Machine-learning estimates, not calculations

ML-HSE06 gives an interstitial N atom adjacent to a Li atom occupying a Hf lattice site in monoclinic hafnia a binding energy (positive if they attract) (Li_Hf(0) + N_i(+2) → Li_Hf–N_i(+2)) of 2.96 eV.
ML-estimated HSE06 predicts that a Zr atom occupying an Al lattice site adjacent to a Li atom occupying an Al lattice site in alpha-aluminum oxide has a binding energy (positive if they attract) (Li_Al(-2) + Zr_Al(+1) → Li_Al–Zr_Al(-1)) of 1.32 eV.
ML-HSE06 gives a Nb atom occupying a Zr lattice site adjacent to an In atom occupying a Zr lattice site in monoclinic zirconium dioxide (remark: shallow levels aren't counted) a transition level above valence band (+1/0) of 0.41 eV.
ML-predicted HSE06 gives C on O's site next to In on Ti's site in anatase TiO2 (I41/amd) (remark: shallow levels aren't counted) a transition level above valence band (+5/+3) of 2.56 eV.
ML-HSE06 gives a Sc atom occupying a Si lattice site adjacent to a Co atom occupying a Si lattice site in 4H-silicon carbide (P63mc, hexagonal) (remark: shallow levels aren't counted) a transition level above valence band (+1/0) of 0.21 eV.
surrogate HSE06 predicts that a substitutional Pd dopant adjacent to a substitutional O dopant in diamond cubic silicon (remark: shallow levels aren't counted) has a transition level above valence band (0/-1) of 0.9 eV.
surrogate r2SCAN gives migration of the Ca(B)–V(B) pair in zinc-blende boron nitride (F-43m, cubic) (-4 charge state) a migration barrier of 3.39 eV.
surrogate HSE06 predicts that a Si atom occupying an As lattice site adjacent to a Nb atom occupying a Ga lattice site in zinc-blende gallium arsenide has a binding energy (positive if they attract) (Nb_Ga(+2) + Si_As(-1) → Nb_Ga–Si_As(+1)) of 0.83 eV.
estimated HSE06 gives a Sr atom occupying a Ga lattice site adjacent to a Ca atom occupying a Ga lattice site in α-gallium nitride a binding energy (positive if they attract) (between neutral defects) of 0.4 eV.
surrogate HSE06 gives Cd on Si's site next to Zn on Si's site in alpha-quartz SiO2 (P3221) a binding energy (positive if they attract) (Cd_Si(-1) + Zn_Si(0) → Cd_Si–Zn_Si(-1)) of 1.56 eV.
estimated HSE06 gives an interstitial Na atom adjacent to an In atom occupying an Al lattice site in zinc-blende aluminum arsenide a binding energy (positive if they attract) (between neutral defects) of 0.09 eV.
ML-estimated HSE06 gives Mn(i) migration in zinc-blende ZnTe (F-43m, cubic) (+1 charge state) a migration barrier of 0.64 eV.